film of Y5Ge3(10-10) (P63/mcm) on KNdTe2(10-11) (R-3m)
functional: ML-r2SCAN+rVV10
remark: this method failed a lab check
ideal work of separation (W_sep): 1.1 J m⁻²

In0.125Al0.875P0.25Sb0.75/In0.875Al0.125As0.1875P0.8125 heterostructure, (001) orientation, at the in-plane lattice constant of InP
functional: ML-HSE06+SOC
remark: this method failed a lab check
valence band lineup (In0.125Al0.875P0.25Sb0.75 measured from In0.875Al0.125As0.1875P0.8125): 0.7 eV

C15H16O2 (P21)
functional: ML-DFT-HSE06
predicted E_gap: 4.2 eV

K2GeTe2S (C2/m)
functional: ML-DFT-HSE06
predicted E_gap: 1.8 eV

Zr2S (zirconium sulfide) (I4/mmm)
functional: ML-DFT-HSE06
predicted E_gap: 0.0 eV

Ti in Ir at 800 K
functional: ML-DFT-r2SCAN
free energy of grain boundary segregation: -0.2 eV

Mg3Zn12Si2S19 (P-6m2), at 300 K
functional: ML-DFT-r2SCAN
isotopically pure κph: 7 W/m-K

amorphous Zr58B42 at 2.106 g/cm³
functional: ML-r2SCAN+rVV10
remark: a learned potential made the glass
E: 138 GPa

Ta-W-Bi compound Ta26W3Bi (P4/mmm), (1 0 1) face
functional: ML-RPBE
surface formation energy: 2.2 J m⁻²

largely disordered Zr3Rh on amorphous Al2O3
functional: ML-DFT-r2SCAN
remark: a learned potential made the glass; this method failed a lab check
Φm,eff: 3.6 eV

KCd2InTe4 (potassium cadmium indium telluride) (Pmma)
functional: ML-DFT-r2SCAN
Tr(κL)/3 of the isotopically pure material at 300 K (BTE, r2SCAN functional): 0.6 W/m-K

SrLaNbSi2H2Ru (P1)
functional: ML-r2SCAN, from the Fermi surface
average Drude plasma frequency: 1.5 eV

K3RbSn2O6 (C2/m)
functional: ML-DFT-r2SCAN
ΔHf: -1.8 eV atom⁻¹

TiO2-GeO2-Ta2O5 glass (44.7 mol% GeO2 and 6.4 mol% Ta2O5, balance TiO2)
functional: ML-DFT-HSE06
remark: a learned potential made the glass
predicted bandgap energy with band tails included: 4.3 eV

amorphous Cu59Bi41
functional: ML-DFT-r2SCAN
remark: a learned potential made the glass
ΔE_form: 0.2 eV atom⁻¹

Ni-Pd-Pt compound NiPd4Pt4 (P-6), (10-10) face
functional: ML-r2SCAN+rVV10
E_vac − EF: 5.2 eV